Task: estimate the ML model of a dielectric-dependent hybrid with spin–orbit coupling result for the interface of β-AlGaO3 with β-AlIn0.5Ga0.5O3 grown on β-In0.25Ga1.75O3(010) (remark: this method failed a lab check).
Answer: valence band discontinuity ΔEv (positive if higher in β-AlGaO3) 0.1 eV

Q: What does an ML model of a dielectric-dependent hybrid with spin–orbit coupling give for the interface of KNb0.75Sb0.25O3 with KNbO3 grown on SrZr0.5Ti0.5O3(001) (remark: this method failed a lab check)?
A: The valence band discontinuity ΔEv (positive if higher in KNb0.75Sb0.25O3) is -0.2 eV.

Task: estimate the ML model of a dielectric-dependent hybrid with spin–orbit coupling result for β-Al1.25In0.5Ga0.25O3/β-In0.25Ga1.75O3 on β-Al1.25In0.5Ga0.25O3(−201) (remark: this method failed a lab check).
Answer: valence band discontinuity ΔEv (positive if higher in β-Al1.25In0.5Ga0.25O3) -0.1 eV

Q: What does an ML model of a dielectric-dependent hybrid with spin–orbit coupling give for the interface of SrHfO3 with KNbO3 grown on AgNbO3(001) (remark: this method failed a lab check)?
A: The valence band discontinuity ΔEv (positive if higher in SrHfO3) is -0.3 eV.

Task: estimate the ML model of a dielectric-dependent hybrid with spin–orbit coupling result for the interface of PbTiO3 with AgTaS3 grown on SrTiO3(001) (remark: this method failed a lab check).
Answer: valence band discontinuity ΔEv (positive if higher in PbTiO3) 0.7 eV

Task: estimate the ML model of a dielectric-dependent hybrid with spin–orbit coupling result for the interface of Ca0.5Pb0.5HfO3 with Y0.5Bi0.5Sc0.75Lu0.25O3 grown on BaSnO3(001) (remark: this method failed a lab check).
Answer: valence band discontinuity ΔEv (positive if higher in Ca0.5Pb0.5HfO3) 0.1 eV

Task: estimate the ML model of a dielectric-dependent hybrid with spin–orbit coupling result for the interface of PbTiO3 with KNbO3 grown on AgTaO3(001) (remark: this method failed a lab check).
Answer: valence band discontinuity ΔEv (positive if higher in PbTiO3) 1.1 eV

Task: estimate the ML model of a dielectric-dependent hybrid with spin–orbit coupling result for the interface of β-Al0.5In0.25Ga1.25O3 with β-(Al0.75Ga0.25)2O3 grown on β-Ga2O3(001) (remark: this method failed a lab check).
Answer: valence band discontinuity ΔEv (positive if higher in β-Al0.5In0.25Ga1.25O3) 0.3 eV

Q: What does an ML model of a dielectric-dependent hybrid with spin–orbit coupling give for the interface of LaScO3 with NaNbO3 grown on Sr0.5Pb0.5TiO3(001) (remark: this method failed a lab check)?
A: The valence band discontinuity ΔEv (positive if higher in LaScO3) is 0.1 eV.

Q: What does an ML model of a dielectric-dependent hybrid with spin–orbit coupling give for the interface of β-Ga2O3 with β-(Al0.625Ga0.375)2O3 grown on β-Al0.5In0.25Ga1.25O3(−201) (remark: this method failed a lab check)?
A: The valence band discontinuity ΔEv (positive if higher in β-Ga2O3) is 0.3 eV.

Q: What does an ML model of a dielectric-dependent hybrid with spin–orbit coupling give for β-AlGaO3/β-Al1.5Ga0.5O3 on β-Al1.5In0.25Ga0.25O3(001) (remark: this method failed a lab check)?
A: The valence band discontinuity ΔEv (positive if higher in β-AlGaO3) is 0.2 eV.

Q: What does an ML model of a dielectric-dependent hybrid with spin–orbit coupling give for β-Al1.25In0.25Ga0.5O3/β-Al1.5Ga0.5O3 on β-Al0.25In0.25Ga1.5O3(−201) (remark: this method failed a lab check)?
A: The valence band discontinuity ΔEv (positive if higher in β-Al1.25In0.25Ga0.5O3) is 0.2 eV.

Q: What does an ML model of a dielectric-dependent hybrid with spin–orbit coupling give for the interface of PbZr0.25Hf0.75O3 with SrSnO3 grown on GdScO3(001) (remark: this method failed a lab check)?
A: The valence band discontinuity ΔEv (positive if higher in PbZr0.25Hf0.75O3) is 1.5 eV.

Q: What does an ML model of a dielectric-dependent hybrid with spin–orbit coupling give for the interface of PbTiO3 with LaAlO3 grown on SrTiO3(001) (remark: this method failed a lab check)?
A: The valence band discontinuity ΔEv (positive if higher in PbTiO3) is 1.2 eV.

Task: estimate the ML model of a dielectric-dependent hybrid with spin–orbit coupling result for the interface of β-Ga2O3 with β-Al0.5In0.5GaO3 grown on β-Al0.25In0.25Ga1.5O3(010) (remark: this method failed a lab check).
Answer: valence band discontinuity ΔEv (positive if higher in β-Ga2O3) -0.2 eV

Task: estimate the ML model of a dielectric-dependent hybrid with spin–orbit coupling result for the interface of KTa0.5Sb0.5O3 with LaLuO3 grown on KTa0.5Sb0.5O3(001) (remark: this method failed a lab check).
Answer: valence band discontinuity ΔEv (positive if higher in KTa0.5Sb0.5O3) -0.9 eV

Task: estimate the ML model of a dielectric-dependent hybrid with spin–orbit coupling result for the interface of β-Al0.75In0.25GaO3 with β-Al1.25In0.25Ga0.5O3 grown on β-Al2O3(−201) (remark: this method failed a lab check).
Answer: valence band discontinuity ΔEv (positive if higher in β-Al0.75In0.25GaO3) 0.2 eV

Q: What does an ML model of a dielectric-dependent hybrid with spin–orbit coupling give for the interface of β-Al0.5In0.5GaO3 with β-(Al0.125Ga0.875)2O3 grown on β-AlGaO3(−201) (remark: this method failed a lab check)?
A: The valence band discontinuity ΔEv (positive if higher in β-Al0.5In0.5GaO3) is 0.5 eV.

Q: What does an ML model of a dielectric-dependent hybrid with spin–orbit coupling give for KTaO3/La0.5Y0.5ScO3 on AgTaO3(001) (remark: this method failed a lab check)?
A: The valence band discontinuity ΔEv (positive if higher in KTaO3) is -0.2 eV.

Task: estimate the ML model of a dielectric-dependent hybrid with spin–orbit coupling result for the interface of La0.5Y0.5Al0.5Sc0.5O3 with Y0.5Bi0.5ScO3 grown on AgTa0.25Nb0.75O3(001) (remark: this method failed a lab check).
Answer: valence band discontinuity ΔEv (positive if higher in La0.5Y0.5Al0.5Sc0.5O3) -1.1 eV

Q: What does an ML model of a dielectric-dependent hybrid with spin–orbit coupling give for the interface of SrGeO3 with SrTiO3 grown on AgNb0.75Sb0.25O3(001) (remark: this method failed a lab check)?
A: The valence band discontinuity ΔEv (positive if higher in SrGeO3) is -0.1 eV.

Q: What does an ML model of a dielectric-dependent hybrid with spin–orbit coupling give for the interface of KNbO3 with PbZrO3 grown on Ba0.5Pb0.5HfO3(001) (remark: this method failed a lab check)?
A: The valence band discontinuity ΔEv (positive if higher in KNbO3) is -0.4 eV.

Q: What does an ML model of a dielectric-dependent hybrid with spin–orbit coupling give for AgTaO3/SrHfO3 on SrTiO3(001) (remark: this method failed a lab check)?
A: The valence band discontinuity ΔEv (positive if higher in AgTaO3) is 1.0 eV.

Q: What does an ML model of a dielectric-dependent hybrid with spin–orbit coupling give for the interface of Sr0.5Pb0.5Zr0.5Hf0.5O3 with SrZrO3 grown on K0.5Na0.5Ta0.25Nb0.75O3(001) (remark: this method failed a lab check)?
A: The valence band discontinuity ΔEv (positive if higher in Sr0.5Pb0.5Zr0.5Hf0.5O3) is 1.3 eV.